Machine-learned estimates follow: all values approximate what the named method would give, and none is a calculation or measurement. Some random noise has been added.

The ML-HSE06 data give the binding energy (positive if they attract) (between neutral defects) for Re on Hf's site next to interstitial Nb in HfO2 (Pca21) as 6.4 eV.
For the bulk-to-interface transfer energy (dopant energy at the best interface site minus that in the semiconductor) for the ZrW2/Si(110) interface with the Sb_Si substitutional defect (remark: an idealized interface), the ML-r2SCAN value is -0.9 eV.
Q: What is the ML-r2SCAN work of separation (relaxed, with the impurity staying on whichever surface gives the lower energy) for Bi(0001) in contact with fluorite-structured CoSi2(110) across an interface containing 1.2e15 hydrogen atoms per square centimetre (remark: not checked against measurements)? A: 0.1 J m-2.
The ML-r2SCAN bulk-to-interface transfer energy (dopant energy at the best interface site minus that in the semiconductor) for sulfur at a site normally held by Si sitting between the LaCu2 film and the Si(111) surface (remark: an idealized interface) is about -2.08 eV.
Here the pairing energy for neutral defects (isolated defects minus complex) for an interstitial molybdenum atom complexed with an interstitial hafnium atom in 3C-GaP is given by ML-HSE06 as 1.0 eV.
With exchange and correlation described by ML-HSE06, the binding energy (neutral defects, isolated defects minus complex) for a Liᵢ-Nᵢ pair in zincblende SiGe (compositionally ordered alloy) is 1.6 eV.
For the Mn–Na complex (Mn<sub>B</sub>–Na<sub>i</sub>) in h-BN, the binding energy (positive if they attract) (between neutral defects) at the ML-HSE06 level of theory is 1.82 eV.
The ML-r2SCAN energy of segregation (dopant at the optimal interface site minus dopant in the semiconductor) for one iron atom in an interstitial position in the interfacial region of Ca/SiGe(110) (remark: an idealized interface) is -1.20 eV.
The binding energy of the complex (positive if bound) for neutral pair from neutral constituents obtained with ML-HSE06 for Be on Ce's site next to Co on Ce's site in ceria (CeO2) (Fm-3m) is 0.1 eV.
Checked the ML-HSE06 E_b for neutral defects (positive = bound) for the As_{O}–Sb_{O} center in bromellite (BeO) and got 2.2 eV.
The value we adopt for the ML-r2SCAN+rVV10 work of separation (relaxed separated slabs minus the joined interface, per unit area, with the impurity on its preferred side) of an overlayer of Bi(0001) on MgB-terminated aluminium diboride-structured MgB2(10-14) with boron at 7.8 atoms per nm² at the buried interface (remark: this method has passed no lab check, and failed one on pairs that react) is about 0.4 J m-2.
Result for selenium on a host lattice site at the plane of contact between W and Si(001) (remark: an idealized interface), ML-r2SCAN level, dopant segregation energy: about -1.9 eV.
System: an Au–Si defect pair (Au_{i}–Si_{O}) in m-HfO2; functional: ML-HSE06; pair binding energy (neutral defects, isolated defects minus complex): about 2.20 eV.
Q: What is the ML-r2SCAN segregation energy per atom (most stable interface position minus a position inside the semiconductor) for antimony at a site normally held by Si at the interface of Hf (hcp) on Si(001) (remark: an idealized interface)? A: -1.1 eV.
